{"compound": "La3Cr on an a-SiO2 substrate", "method": "ML-DFT (r2SCAN)", "remark": "a learned potential made the glass; this method failed a lab check", "metal gate effective work function [eV]": 3.12}
{"compound": "W3Ni on an a-HfSiO4 substrate", "method": "ML-DFT (r2SCAN)", "remark": "a learned potential made the glass; this method failed a lab check", "metal gate effective work function [eV]": 4.32}
{"compound": "NbSn on an a-HfSiO4 substrate", "method": "ML-DFT (r2SCAN)", "remark": "a learned potential made the glass; this method failed a lab check", "metal gate effective work function [eV]": 4.64}
{"compound": "crystalline Nb3TaN4 on an a-HfO2 substrate", "method": "ML-DFT (r2SCAN)", "remark": "a learned potential made the glass; this method failed a lab check", "metal gate effective work function [eV]": 3.96}
{"compound": "LuRu on amorphous SiO2", "method": "ML-DFT (r2SCAN)", "remark": "a learned potential made the glass; this method failed a lab check", "metal gate effective work function [eV]": 3.43}
{"compound": "crystalline NiTa on an a-HfO2 substrate", "method": "ML-DFT (r2SCAN)", "remark": "a learned potential made the glass; this method failed a lab check", "metal gate effective work function [eV]": 3.95}
{"compound": "PtAu on an a-Al2O3 substrate", "method": "ML-DFT (r2SCAN)", "remark": "a learned potential made the glass; this method failed a lab check", "metal gate effective work function [eV]": 5.21}
{"compound": "crystalline Nb3MoC4 on an a-Al2O3 substrate, with 7 interfacial O atoms per nm²", "method": "ML-DFT (r2SCAN)", "remark": "a learned potential made the glass; this method failed a lab check", "metal gate effective work function [eV]": 4.77}
{"compound": "crystalline WIr on an a-HfO2 substrate", "method": "ML-DFT (r2SCAN)", "remark": "a learned potential made the glass; this method failed a lab check", "metal gate effective work function [eV]": 4.44}
{"compound": "Ag3In on an a-SiO2 substrate", "method": "ML-DFT (r2SCAN)", "remark": "a learned potential made the glass; this method failed a lab check", "metal gate effective work function [eV]": 4.00}
{"compound": "crystalline Zr3TaN4 on an a-HfO2 substrate, with 2 interfacial O atoms per nm²", "method": "ML-DFT (r2SCAN)", "remark": "a learned potential made the glass; this method failed a lab check", "metal gate effective work function [eV]": 3.91}
{"compound": "crystalline Hf3ScN4 on an a-ZrO2 substrate, with 2 interfacial O atoms per nm²", "method": "ML-DFT (r2SCAN)", "remark": "a learned potential made the glass; this method failed a lab check", "metal gate effective work function [eV]": 3.53}
{"compound": "Sr3Co on an a-SiO2 substrate", "method": "ML-DFT (r2SCAN)", "remark": "a learned potential made the glass; this method failed a lab check", "metal gate effective work function [eV]": 2.86}
{"compound": "BiLa on amorphous ZrO2", "method": "ML-DFT (r2SCAN)", "remark": "a learned potential made the glass; this method failed a lab check", "metal gate effective work function [eV]": 3.55}
{"compound": "crystalline HfInN2 on an a-ZrO2 substrate, with 7 interfacial O atoms per nm²", "method": "ML-DFT (r2SCAN)", "remark": "a learned potential made the glass; this method failed a lab check", "metal gate effective work function [eV]": 4.74}
{"compound": "Co3Os on an a-Al2O3 substrate", "method": "ML-DFT (r2SCAN)", "remark": "a learned potential made the glass; this method failed a lab check", "metal gate effective work function [eV]": 4.46}
{"compound": "AgPb on an a-SiO2 substrate", "method": "ML-DFT (r2SCAN)", "remark": "a learned potential made the glass; this method failed a lab check", "metal gate effective work function [eV]": 3.90}
{"compound": "crystalline V3Hf on an a-ZrO2 substrate", "method": "ML-DFT (r2SCAN)", "remark": "a learned potential made the glass; this method failed a lab check", "metal gate effective work function [eV]": 3.58}
{"compound": "Mg3Si on an a-HfSiO4 substrate, with 2 interfacial O atoms per nm²", "method": "ML-DFT (r2SCAN)", "remark": "a learned potential made the glass; this method failed a lab check", "metal gate effective work function [eV]": 3.70}
{"compound": "Sc3Nb on an a-HfSiO4 substrate", "method": "ML-DFT (r2SCAN)", "remark": "a learned potential made the glass; this method failed a lab check", "metal gate effective work function [eV]": 3.72}
{"compound": "Sr3Ca on an a-HfSiO4 substrate", "method": "ML-DFT (r2SCAN)", "remark": "a learned potential made the glass; this method failed a lab check", "metal gate effective work function [eV]": 3.63}
{"compound": "crystalline PbPt on an a-ZrO2 substrate, with 2 interfacial O atoms per nm²", "method": "ML-DFT (r2SCAN)", "remark": "a learned potential made the glass; this method failed a lab check", "metal gate effective work function [eV]": 4.87}
{"compound": "TiSi3 on an a-SiO2 substrate", "method": "ML-DFT (r2SCAN)", "remark": "a learned potential made the glass; this method failed a lab check", "metal gate effective work function [eV]": 4.26}
{"compound": "Mg3Sn on an a-ZrO2 substrate", "method": "ML-DFT (r2SCAN)", "remark": "a learned potential made the glass; this method failed a lab check", "metal gate effective work function [eV]": 3.48}